Surrogate-model predictions

| crystal | theory | remark | work of separation [J m⁻²] |
|---|---|---|---|
| RuO2 (101)/ZrTe (10-10) junction | estimated r²SCAN+rVV10 | - | 0.5 |
| HfRu (110)/RuO2 (110) junction | estimated r²SCAN+rVV10 | - | 4.3 |
| Ta (110)/PbS (111) junction | estimated r²SCAN+rVV10 | this method failed a lab check: work of separation | 1.6 |
| Ba2Nb5O9 (001)/Ni3P (110) junction | estimated r²SCAN+rVV10 | - | 1.6 |
| LaBi (100)/CrN (100) junction | estimated r²SCAN+rVV10 | this method failed a lab check: work of separation | 1 |
| Fm-3m TbAs(100) on F-43m GaAs(110) | estimated r²SCAN+rVV10 | this method failed a lab check: work of separation | 0.6 |
| HfB2 (10-11)/Cu3Au (111) junction | estimated r²SCAN+rVV10 | - | 3.3 |
| P63/mmc Ru(0001) on P21/m TaSe3(10-1) | estimated r²SCAN+rVV10 | - | 1.4 |
| Ta2C (10-10)/TeO2 (100) junction | estimated r²SCAN+rVV10 | this method failed a lab check: work of separation | 4.4 |
| Y (0001)–TaSi2 (10−11) (C40 structure) interface | estimated r²SCAN+rVV10 | this method has passed no lab check, and failed one on pairs that react | 3.1 |
| Pm-3m ScAl3(110) on I4/mmm TiH2(101) | estimated r²SCAN+rVV10 | - | 1.8 |
| LaRh (010)/SrHg (111) junction | estimated r²SCAN+rVV10 | - | 1.3 |
| La2O2Te (102)/CaCd2P2 (0001) junction | estimated r²SCAN+rVV10 | - | 0.8 |
| Li (110)/SnNb2O6 (001) junction | estimated r²SCAN+rVV10 | this method failed a lab check: work of separation | 2 |
| Pnma Ni3B(010) on P42/mnm RuO2(100) | estimated r²SCAN+rVV10 | - | 3.3 |
| P63/mmc BaAgP(10-12) on Pnma PbCl2(001) | estimated r²SCAN+rVV10 | - | 0.7 |